Estimates for ideal, clean interfaces

Al(111) grown on CaO2(001) / estimated r2SCAN+rVV10 (remark: this method failed a lab check: work of separation) / work of separation 7.97 J/m²
Hf5Si3(10-10) grown on Cu2SiSe3(010) / estimated r2SCAN+rVV10 (remark: this method failed a lab check: work of separation) / work of separation 2.87 J/m²
Fm-3m Rh(111) on P-3m1 CaMg2Sb2(0001) / estimated r2SCAN+rVV10 (remark: this method failed a lab check: work of separation) / work of separation 2.19 J/m²
PtSi(101) grown on BaBr2(001) / estimated r2SCAN+rVV10 (remark: this method failed a lab check: work of separation) / work of separation 0.58 J/m²